Estimates, from a fitted model

compound | ML-estimated C44 [gigapascals]
KTmTe2 is 20
NaSi2 is 22
Co3Ga is 90
Ni0.9Pt0.1 is 130
Ru5Ge3 is 79
Ba3NdRhSe6 is 24
Cs2NaAsBr6 is 8
Mn3Al2(SiS4)3 is 28